Output of a DFT surrogate for materials that may not exist (not first-principles results).

Calculations on BeFe2O4 (Pm) with ML-r²SCAN+U yield an effective mass of a hole (m*h) of 2.54 m0.
Calculations on K2CoSiO4 (Pca21) with ML-r²SCAN+rVV10 yield a rigidity modulus of 26.4 GPa.
With ML-r²SCAN, we obtain for BaIr4Be4 (P42/n) a rigidity modulus of 54 GPa.
With ML-GW (G0W0@r²SCAN), we obtain for LaTeS2 (Cc) a predicted band gap of 1.46 eV.
With ML-r²SCAN+rVV10 with HSE06 band edges, we obtain for Fm-3m TiN(100) on R3c Ag3PS3(11-20) (remark: this method failed a lab check) a φBn of 0.60 eV.
Calculations on a Na5AlO4(103) slab (Pmmn) with ML-r²SCAN yield a VBM depth below vacuum of 3.13 eV.
Calculations on the (100) surface of Pr2VO4(AsO4) (I-4m2) with an ML model of the study of adsorption in HSE06+D4 (starting from r²SCAN's structures) yield a ΔE_ads of H (HSE06-D4) of -0.19 eV.
With ML-HSE, we obtain for the (130) surface of Rb3AlBi2 (Ibam) (from the bulk band edges) a VBM depth below vacuum of 2.50 eV.
Calculations on interstitial hydrogen in Sr(SCN)2 (C2/c) with ML-DD-RSH-CAM (remark: further charges may be stable) yield a trap level Et − Ev (+/0) of 3.22 eV.
Calculations on a NbInSn(100) slab (P21/c) with ML-GGA-PBEsol yield a surface energy of 0.95 J m⁻².
Calculations on a CrCo2Ir(110) slab (Ama2) with ML-r²SCAN yield a surface energy of 2.47 J m⁻².
With ML-r²SCAN+rVV10, we obtain for P63/mmc Nd(0001) on Pnma Sr2Si(100) (remark: this method failed a lab check) a work per unit area to separate the interface into two free surfaces of 1.11 J m⁻².
With ML-r²SCAN, we obtain for SrCaSi (P4/nmm) an electronic part of the relative permittivity at the r²SCAN level of 12.0.
Calculations on KSr2V4Si2N11 (P4bm) with ML-r²SCAN yield a rigidity modulus of 58 GPa.
With ML-r²SCAN, from the Fermi surface, we obtain for Y4Hf6Mg3Zn2 (I4/mcm) an average plasma frequency of 1.91 eV.
With ML-r²SCAN+U, we obtain for SrV13O18 (P-1) an effective mass of electrons of 14.2 m0.
With ML-HSE, we obtain for the (21-1) surface of Mg4Be6O(PO4)6 (Pm) (from the bulk band edges) a VBM depth below vacuum of 8.95 eV.
With ML-r²SCAN+rVV10, we obtain for amorphous Ta81Zr19 oxide (remark: a learned potential made the glass) a material density of 7.25 g/cm3.
Calculations on amorphous Zn60In34Sn6 oxide with ML-r²SCAN+rVV10 (remark: a learned potential made the glass) yield a material density of 6.22 g/cm3.
With ML-HSE06 with spin–orbit coupling, we obtain for the GaAs0.3125Sb0.6875/In0.5625Ga0.4375As0.125P0.5625Sb0.3125 interface, pseudomorphic on InP0.8125Sb0.1875(001) (remark: this method failed a lab check) a valence-band edge of GaAs0.3125Sb0.6875 above that of In0.5625Ga0.4375As0.125P0.5625Sb0.3125 of 0.31 eV.
With ML-r²SCAN, we obtain for a dilute Si solute in Mn (P4132) an enthalpy of dissolution of the solute from its elemental form of -0.84 eV.
With ML-r²SCAN+rVV10, we obtain for amorphous Sn92Sr8 oxide (remark: a learned potential made the glass) a Young modulus of 118 GPa.
Calculations on a La8As4P3S(01-15) slab (R-3m) with ML-r²SCAN yield a surface energy of 0.76 J m⁻².
Calculations on a crystalline Ti3PbN4 gate electrode on amorphous HfO2, with 4.5 interfacial O atoms per nm² with ML-r²SCAN (remark: a learned potential made the glass) yield a work of separation W_sep without relaxation of 4.18 J m⁻².